# Approximate values from a learned model for possibly hypothetical materials

With ML-r2SCAN+rVV10, we obtain for the TiSe₂–1L PtSe₂ interface an unrelaxed interfacial cleavage energy of 0.28 J/m². With ML-r2SCAN, we obtain for the largely disordered PdTi/a-HfSiO₄ interface, interfacial oxygen 2 nm⁻² (remark: a learned potential made the glass; this method failed a lab check) an effective gate work function φm,eff of 4.15 eV. With ML-r2SCAN+rVV10, we obtain for monolayer WS2 on CoSi2(111) an unrelaxed interfacial cleavage energy of 0.36 J/m². Calculations on a-Te₅₅In₂₃Ge₁₂Si₁₀ with ML-r2SCAN with HSE06's shift (remark: a learned potential made the glass; this method failed a lab check) yield a predicted optical gap E_opt from Tauc extrapolation of 0.74 eV. With ML-r2SCAN, we obtain for the (11-20) surface of Zr5Sn2Si3 in R-3m a ΔE_CO* (r2SCAN) of -1.91 eV. With ML-r2SCAN, quasi-harmonic to first order, we obtain for Y3In in P63/mmc a mean linear thermal expansion coefficient at 300 K from r2SCAN of 11.5 ×10⁻⁶ K⁻¹. Calculations on La₅MgGa₄ in P4/mmm with ML-r2SCAN, from the Fermi surface yield an average plasma frequency ωp of 2.85 eV. Calculations on a-La₀.₈Sn₀.₂O₁.₁₆N₀.₂₉ in contact with 4H-SiC with ML-r2SCAN with hybrid band edges (remark: a learned potential made the glass; this method failed a lab check) yield a barrier height for electrons going from 4H-SiC to La₀.₈Sn₀.₂O₁.₁₆N₀.₂₉ of -0.33 eV.